Estimated by a model fitted to DFT

surrogate r2SCAN+rVV10 predicts that SrMoO4(112) (scheelite type) covered by La(001) (remark: this method failed a lab check: a work of adhesion's change between two substrates) has an ideal work of separation (W_sep) of 1.34 J/m². surrogate r2SCAN+rVV10 predicts that P4/mmm FePt(101) on Cmcm HfTe5(010) has a separation work of 0.85 J/m². surrogate r2SCAN+rVV10 predicts that SrTl(111)/ThRh3(111) has a separation work of 2.75 J/m². surrogate r2SCAN+rVV10 gives Pm-3m HoTl(100) on Fm-3m Na2O(110) (remark: this method failed a lab check: work of separation) a separation work of 1.87 J/m². surrogate r2SCAN+rVV10 gives YCu5(0001)/SnO2(101) (remark: this method failed a lab check: work of separation) a separation work of 2.8 J/m². surrogate r2SCAN+rVV10 predicts that Mo3Ge(100)/LuN(100) (remark: this method failed a lab check: work of separation) has a separation work of 2.5 J/m². surrogate r2SCAN+rVV10 gives Ni(001) on GeO2(101) (rutile structure) (remark: this method failed a lab check: a work of adhesion's change between two substrates) an ideal work of separation (W_sep) of 2.23 J/m². surrogate r2SCAN+rVV10 predicts that CoPt(100)/SiC2N4(100) (remark: this method failed a lab check: work of separation) has a separation work of 0.69 J/m². surrogate r2SCAN+rVV10 predicts that LaRu2(111)/GeSb2Te4(0001) (remark: this method failed a lab check: work of separation) has a separation work of 1.57 J/m². surrogate r2SCAN+rVV10 gives TiSb2(110)/BaNiO3(10-10) (remark: this method failed a lab check: work of separation) a separation work of 1.15 J/m². surrogate r2SCAN+rVV10 gives I4/m Ta4N5(100) on P6/mmm ThNi2(10-11) a separation work of 2.61 J/m². surrogate r2SCAN+rVV10 gives NbSb2(001)/Fe3C(010) a separation work of 3.57 J/m². surrogate r2SCAN+rVV10 gives CaAg(010)/MgB9N(0001) (remark: this method failed a lab check: work of separation) a separation work of 1.56 J/m². surrogate r2SCAN+rVV10 gives La(111) on V2C(111) (ζ-Fe2N structure) (remark: this method has passed no lab check, and failed one on pairs that react) an ideal work of separation (W_sep) of 2.9 J/m². surrogate r2SCAN+rVV10 gives KCl(001) (rock salt type) covered by Ce(001) (remark: this method failed a lab check: a work of adhesion's change between two substrates) an ideal work of separation (W_sep) of 0.38 J/m². surrogate r2SCAN+rVV10 predicts that AlN(10-10)/AlInN2(100) [wurtzite (11-20)] has a separation work of 2.27 J/m². surrogate r2SCAN+rVV10 predicts that NiTe2(0001)/AgAlSe2(101) (remark: this method failed a lab check: work of separation) has a separation work of 0.39 J/m². surrogate r2SCAN+rVV10 predicts that cubic NbN(100)/NbAs(001) has a separation work of 3.06 J/m². surrogate r2SCAN+rVV10 predicts that P42/mnm TiO2(110) on Fm-3m Mg2Ge(110) has a separation work of 1.74 J/m². surrogate r2SCAN+rVV10 predicts that Zr(0001)/ZnSnP2(101) (remark: this method failed a lab check: work of separation) has a separation work of 2.99 J/m². surrogate r2SCAN+rVV10 gives I4/m Nb5Se4(100) on Pm-3m YZn(100) a separation work of 1.78 J/m². surrogate r2SCAN+rVV10 predicts that Fe3O4(110)/InAs(110) (remark: this method failed a lab check: work of separation) has a separation work of 1.03 J/m². surrogate r2SCAN+rVV10 gives Fm-3m NdTe(100) on Fm-3m PbTe(110) (remark: this method failed a lab check: work of separation) a separation work of 0.7 J/m². surrogate r2SCAN+rVV10 predicts that TiH2(112)/Ta2Se(001) has a separation work of 1 J/m².